Surrogate-model predictions

| Compound | Method | Remark | Ideal work of separation (W$_{sep}$) [J/m^2] |
|---|---|---|---|
| Fm-3m TaN(100) on R-3c Zr3O(11-23) | estimated r2SCAN+rVV10 | - | 3.35 |
| Pnma Pt2Ge3(100) on Fm-3m SnTe(110) | estimated r2SCAN+rVV10 | this method failed a lab check: work of separation | 1.36 |
| inverse perovskite Ti$_3$AlN (100) on orthorhombic CaSnO$_3$ (010) | estimated r2SCAN+rVV10 | this method failed a lab check: work of separation | 3.44 |
| orthorhombic CaSnO$_3$ (100) on tetragonal WO$_3$ (001) | estimated r2SCAN+rVV10 | - | 1.07 |
| hexagonal C (0001) on tetragonal Mo$_5$Ge$_3$ (110) | estimated r2SCAN+rVV10 | - | 0.46 |
| L12-ordered CuAu$_3$ (111) on cubic KZnF$_3$ (100) | estimated r2SCAN+rVV10 | this method failed a lab check: work of separation | 0.73 |
| orthorhombic V$_3$B$_4$ (001) on tetragonal TaAs (103) | estimated r2SCAN+rVV10 | - | 3.54 |
| hexagonal YSi$_2$ (11-20) on cubic antiperovskite Ca$_3$PN (100) | estimated r2SCAN+rVV10 | this method failed a lab check: work of separation | 1.35 |
| P21/m TaS3(10-2) on Fm-3m NaF(100) | estimated r2SCAN+rVV10 | this method failed a lab check: work of separation | 0.17 |
| cubic ScAl$_3$ (111) on full-Heusler Co$_2$MnSn (111) | estimated r2SCAN+rVV10 | - | 3.88 |
| Pnma FeB(210) on Pbca PdSe2(001) | estimated r2SCAN+rVV10 | this method failed a lab check: work of separation | 1.15 |
| tetragonal Bi$_2$O$_2$Se (112) on monoclinic Ca$_3$V$_2$O$_8$ (201) | estimated r2SCAN+rVV10 | - | 0.56 |